At the ML-r2SCAN+U level, Sc2GaO4 (Immm) shows a vibrational Helmholtz energy A_vib at 600 K of -42 meV per atom.

At the ML-r²SCAN level, Y5InGa2 (I4/mcm) shows a CIELAB lightness of 74.5.

According to ML-r2SCAN+rVV10, Ba3YInS6 (R-3c) (at 300 K) has an off-diagonal contribution to lattice thermal conductivity in percent of 11.7.

At the ML-r²SCAN level, Ba4Ti3O10 (I4/mmm) shows a vibrational Helmholtz energy A_vib at 298 K of 21 meV per atom.

At the ML-r²SCAN level, YBi2Co2 (I4/mmm) shows a transverse sound velocity of 1.55 km s⁻¹.

According to ML-r²SCAN, Zr6Nb5Ru11PtAu (R3m) has a reflectivity at 450 nm of 57.2 %.

At the ML-r2SCAN + spin-orbit coupling level, Rb6Zn5Si6Te4S16 (P3) shows a CB spin splitting of 0.1 meV.

According to ML-r²SCAN, Sc6PtCa2 (P-62m) has a reflectivity at 550 nm of 50.2 %.

According to ML-r²SCAN, NdPt2 (Fd-3m) has a volume-normalised absorption cross-section of a small spherical particle in water over 700–1350 nm of 3.94 μm²/μm³.

According to ML-r²SCAN, Y2Au2SnAs (P2) has a reflectivity at 650 nm of 49.1 %.

At the ML-r²SCAN level, Ti3CrCo4 (P4/mmm) shows a hyperbolic window width of 0.000 eV.

At the ML-r²SCAN level, La3Ag2PtAu3 (P-62m) shows an imaginary part of the dielectric constant due to interband transitions at 5 eV of 7.20.

At the ML-r2SCAN+U level, NiAl2O4 (Cm) (at 300 K) shows a heat-carrier mean free path (median) of 93 nm.

At the ML-r²SCAN level, Sr2Co3GaTa4 (P-4m2) shows a speed of longitudinal sound waves of 4.09 km s⁻¹.

At the ML-r2SCAN+rVV10 level, Y4BiMnSe2 (P2/m) shows a universal anisotropic index of 0.96.

According to ML-r2SCAN+rVV10, Rb2BBr4Cl (C2/m) has a formation enthalpy with spin-orbit coupling of -1.37 eV atom⁻¹.

According to ML-r2SCAN+U+rVV10, Cs2ZrGe3O9 (P63/m) has a cell volume per atom of 16.5 Å^3/atom.

At the ML-r2SCAN+U level, Fr4Pd3F10 (P-1) shows a vibrational Helmholtz energy A_vib at 200 K of 6.7 meV per atom.

According to ML-r2SCAN+rVV10 shifted to the HSE06 gap, Cs2KYCl6 (P21/c) has a predicted absorption edge offset above E_g of 0.078 eV.

According to ML-r²SCAN, BaCaN (P3m1) has a Debye temperature θ_D of 167 K.

At the ML-r2SCAN shifted to the HSE06 gap level, Na2GeS3 (P21/c) shows a RI (long-wavelength limit) of 2.06.

At the ML-r2SCAN+U level, CuTa16Sc7O48 (P1) shows a largest atomic magnetic moment of 0.57 μ_B.

According to ML-r²SCAN, CaPr2TiSb2 (F-43m) has an average interband ε₂ between 800 and 2500 nm of 19.1.

At the ML-r2SCAN+U level, K3Mn2Mo6P10O44 (Cm) shows a universal anisotropic index of 0.71.